| compound | symmetry | case | theory | remark | result |
|---|---|---|---|---|---|
| NbV15FeNi3Ru | Imma | - | ML-DFT-r2SCAN | - | intraband plasma frequency 2.7 eV |
| Al with W in solid solution (800 K) | - | - | ML-DFT-r2SCAN | - | free energy of grain boundary segregation -0.3 eV |
| Al0.9375Ga0.0625As/Ge on GaAs(001) | - | - | ML-HSE06 + spin-orbit coupling | this method failed a lab check | conduction band offset ΔEc (positive if lower in Al0.9375Ga0.0625As) 0.0 eV |
| cesium chloride | R-3m | (0001) slab | ML-DFT-r2SCAN | - | ionisation energy 6.1 eV |